Predictions of a model fitted to DFT for possibly hypothetical materials (not calculations)

an ML model of the study of adsorption in HSE06 (starting from r²SCAN's structures) gives a (0001) slab of Hf1 P2 Zn1 (space group P3m1) an adsorption energy E_ads of CO calculated with the HSE06 hybrid functional of -0.47 eV.
ML-HSE06 + spin-orbit coupling gives InP0.4375As0.5625/Zn0.6875Cd0.3125S0.25Te0.75 grown on In0.375Al0.625As(001) (remark: this method failed a lab check) a conduction band offset ΔEc (positive if lower in the first layer) of 0.77 eV.
ML-HSE06 hybrid DFT gives Cs1 S5 Si1 Ta1 (space group P-1) a predicted band gap of 1.67 eV.
ML-HSE06 hybrid DFT predicts that CsRb3Mg2Pb2 (space group Pm) has a predicted band gap of 0.26 eV.
ML-r²SCAN+rVV10 predicts that F7 Hf1 Y3 (space group Cm) has an E_f of -3.65 eV per atom.
ML-HSE06 hybrid DFT predicts that falottaite (MnC2O4·3H2O) has a predicted band gap of 4.21 eV.
ML-r²SCAN+U gives Al1 Cr1 O6 Y2 (space group P21/c) a predicted band gap of 3.52 eV.
ML-r²SCAN with HSE06 band edges gives the PtSn2/ZnSe (110) interface (remark: this method failed a lab check) a Schottky barrier to the conduction band of 1.06 eV.
ML-r²SCAN+rVV10 predicts that Bi1 Br48 Er7 Na24 (space group P-1) has an E_f of -1.87 eV per atom.
ML-r2SCAN meta-GGA predicts that LiSc(CO3)2 (space group I-4m2) has a high-frequency dielectric constant ε∞ (r2SCAN) of 3.07.
ML-r²SCAN+rVV10 gives a (010) slab of CuCl (copper(I) chloride) (space group Cmcm) a valence band maximum below the vacuum level of 5.00 eV.
ML-HSE06 + spin-orbit coupling gives GaAs/Al0.1875Ga0.8125Sb0.3125P0.6875 on GaP(001) (remark: this method failed a lab check) a valence band offset ΔEv (positive if lower in the second layer) of -0.05 eV.
ML-HSE06 + spin-orbit coupling predicts that InAs/GaP0.875As0.125 grown on GaAs(001) (remark: this method failed a lab check) has a conduction band offset ΔEc (positive if lower in the first layer) of 0.70 eV.
ML-r2SCAN meta-GGA gives Bi1 Ca2 O6 Ta1 (space group Cmc21) a clamped-ion dielectric permittivity ε(∞) of 3.75.
ML-B3LYP gives Mg2 Se4 Si1 (space group I-42m) a static dielectric constant κ of 6.7.
ML-r2SCAN meta-GGA predicts that a-Fe31Co25B44 (remark: a learned potential made the glass) has a formation energy of -0.03 eV per atom.